Estimates for ideal, clean interfaces

ML-estimated r2SCAN+rVV10 run on cubic LaRu2 (100) on top of orthorhombic Pd3Te2 (010) finished: work per unit area to separate the interface into two free surfaces = 2.91 J/m²
ML-estimated r2SCAN+rVV10 run on tetragonal CoPt (100) on top of tetragonal Ca4P2O (001) (remark: this method failed a lab check: work of separation) finished: work per unit area to separate the interface into two free surfaces = 1.86 J/m²
ML-estimated r2SCAN+rVV10 run on cubic C (111) on top of orthorhombic InBr (110) finished: work per unit area to separate the interface into two free surfaces = 1.18 J/m²
ML-estimated r2SCAN+rVV10 run on cubic Ti3AlC (100) on top of cubic YB6 (111) finished: work per unit area to separate the interface into two free surfaces = 2.89 J/m²
ML-estimated r2SCAN+rVV10 run on Pm-3m CoGa(110) on Fd-3m LaPt2(110) finished: work per unit area to separate the interface into two free surfaces = 2.96 J/m²
ML-estimated r2SCAN+rVV10 run on orthorhombic Y3Ge4 (001) on top of hexagonal SrAg5 (11-21) finished: work per unit area to separate the interface into two free surfaces = 1.71 J/m²
ML-estimated r2SCAN+rVV10 run on Ca (111)–ZrSi2 (001) interface (remark: this method has passed no lab check, and failed one on pairs that react) finished: reversible work per unit area to separate the interface into two free surfaces = 1.9 J/m²
ML-estimated r2SCAN+rVV10 run on tetragonal Mo2N (101) on top of orthorhombic YGe (001) finished: work per unit area to separate the interface into two free surfaces = 3.12 J/m²
ML-estimated r2SCAN+rVV10 run on rhombohedral PtCoO2 (01-12) on top of orthorhombic TaIrTe4 (001) finished: work per unit area to separate the interface into two free surfaces = 0.77 J/m²
ML-estimated r2SCAN+rVV10 run on cubic Ag (100) on top of tetragonal PrOBr (001) (remark: this method failed a lab check: work of separation) finished: work per unit area to separate the interface into two free surfaces = 0.42 J/m²
ML-estimated r2SCAN+rVV10 run on F-43m BAs(110) on I4/mcm KInTe2(100) finished: work per unit area to separate the interface into two free surfaces = 0.5 J/m²
ML-estimated r2SCAN+rVV10 run on Im-3m Nb(100) on Pm-3n Nb3Au(100) finished: work per unit area to separate the interface into two free surfaces = 4.44 J/m²
ML-estimated r2SCAN+rVV10 run on hexagonal Nb2GaC (0001) on top of rhombohedral InSe (0001) (remark: this method failed a lab check: work of separation) finished: work per unit area to separate the interface into two free surfaces = 2.23 J/m²
ML-estimated r2SCAN+rVV10 run on Fm-3m SrS(100) on Fdd2 Sr3As4(110) finished: work per unit area to separate the interface into two free surfaces = 0.54 J/m²
ML-estimated r2SCAN+rVV10 run on hexagonal Tm (10-11) on top of hexagonal Be (0001) finished: work per unit area to separate the interface into two free surfaces = 3.07 J/m²
ML-estimated r2SCAN+rVV10 run on cubic Nb3Sn (111) on top of rhombohedral La2GeI2 (0001) (remark: this method failed a lab check: work of separation) finished: work per unit area to separate the interface into two free surfaces = 0.8 J/m²